Estimates for ideal, clean interfaces

hexagonal Zr(0001)/tetragonal Hf2Ge(112) interface by ML-estimated r2SCAN+rVV10 → work of separation 4.1 J/m²
hexagonal ZrNi3(0001)/tetragonal Sr2TiO4(001) interface by ML-estimated r2SCAN+rVV10 (remark: this method failed a lab check: work of separation) → work of separation 1.3 J/m²
cubic SrN2O6(110)/rhombohedral RbNdO2(10-14) interface by ML-estimated r2SCAN+rVV10 → work of separation 0.7 J/m²
tetragonal YB4(001)/tetragonal Nb4N5(001) interface by ML-estimated r2SCAN+rVV10 → work of separation 2.8 J/m²